Surrogate-model predictions

estimated DFT-HSE06 predicts that interstitial Mn next to a Ge atom occupying a Si lattice site in 4H-CSi in P6₃mc has a binding energy of the complex for Ge_{Si}[0] + Mnᵢ[0] → (Ge_{Si}-Mnᵢ)[0] (positive if bound) of -0.01 eV.
ML-predicted DFT-HSE06 gives diffusion of interstitial In in HfO₂ in P2₁/c (monoclinic, +1 charge state) a migration barrier of 2.37 eV.
estimated DFT-HSE06 predicts that Nb on Al's site next to interstitial Cu in α-Al2O3 in R-3c (remark: shallow levels aren't counted) has a (+5/+4) CTL above the VBM of 0.2 eV.
surrogate DFT-HSE06 predicts that interstitial vanadium next to interstitial Cu in alpha-quartz O₂Si in P3₂21 (remark: shallow levels aren't counted) has a (0/-1) CTL above the VBM of 6.93 eV.